formula, space group, system, theory, migration barrier [eV]
triclinic Hf7ZrO16, "P1, triclinic", "O vacancy (V_{O}) diffusion, ion charge: -2, path: the easiest", ML-HSE06 on a learned potential's paths, 0.7
Ba4TaTiAl4Ga6, P4/mmm, "Ti migration by the interstitial mechanism, path: the easiest", ML-r²SCAN on a learned potential's paths, 0.8